Rough figures, taken from calculations and perturbed at random.

Approximate r2SCAN puts the transition level above valence band (+4/+3) for an Al_{Sc}-N_{O} pair in cubic scandium oxide (Ia3̄) (remark: the host may rearrange around Al_Sc–N_O(+3)) at 0.5 eV.
The approximate r2SCAN prediction for the transition level above valence band (+4/+2) of a N_{O}-V_{O} pair in cubic yttrium oxide is 0.7 eV.
What does approximate HSE06 give for the transition level above valence band (-2/-3) of C on O's site next to Zn on Al's site in alpha-Al2O3 (R-3c) (remark: C_O–Zn_Al(-2) is lower with its parts further apart; C_O–Zn_Al(-3) has rearranged away from the named sites)? about 5.6 eV.
Approximate r2SCAN puts the transition level above valence band (0/-1) for Al on La's site next to Sr on La's site in hexagonal La2O3 (P-3m1) at 0.15 eV.
As for Ca on Al's site next to Zn on Al's site in wurtzite AlN (P63mc), the transition level above valence band (0/-1) with approximate r2SCAN comes out at about 1.28 eV.
Next is a Sr_{Hf}-Cuᵢ pair in monoclinic hafnium oxide (P2₁/c) (remark: the host may rearrange around Sr_Hf–Cu_i(-3)), where approximate r2SCAN puts the transition level above valence band (-1/-3) at 4.14 eV.
Modelling a Zr_{Al}-V_{N} pair in wurtzite aluminum nitride with approximate PBE0, one finds that the transition level above valence band (+1/0) is 3.5 eV.
The entry for P on In's site next to a vacancy of In in zinc-blende InP (F-43m) (remark: P_In–v_In(+1) can rearrange into a lower defect; P_In–v_In can rearrange into a lower defect) records the approximate HSE06 transition level above valence band (+1/0) as 0.40 eV.
For a Li_{Ga}-Zn_{Ga} pair in wurtzite gallium nitride, approximate HSE06 gives the transition level above valence band (-1/-2) as 0.72 eV.
For reference, the approximate PBE0 transition level above valence band (0/-1) for an Y_{Hf}-V_{O} pair in HZO (Pc, an ordered alloy) is about 4.71 eV.
The transition level above valence band (+2/+1) that approximate PBE0 assigns to a Ca_{Al}-Ca_{Al} pair in 2H-aluminum nitride is 0.48 eV.
Q: What is the approximate HSE06 transition level above valence band (0/-1) for N on Si's site next to a vacancy of Si in diamond cubic Si (Fd-3m)? A: 1.4 eV.
If approximate PBE0 is used for a N_{B}-Si_{B} pair in h-boron nitride (P6₃/mmc) (remark: the host may rearrange around N_B–Si_B(0); the host may rearrange around N_B–Si_B(-1)), the resulting transition level above valence band (0/-1) is 4.30 eV.
Our approximate PBE0 estimate of the transition level above valence band (0/-1) for B on Be's site next to a vacancy of Be in wurtzite BeO (P63mc) is about 2.2 eV.
For a system consisting of Mg on Si's site next to Si on C's site in 4H-SiC (P63mc), the approximate r2SCAN transition level above valence band (-1/-2) is 1.95 eV.
Going by approximate r2SCAN, the transition level above valence band (0/-1) for Sr on Hf's site next to a vacancy of O in HfZrO4 (Pc, an ordered alloy) should be about 3.74 eV.
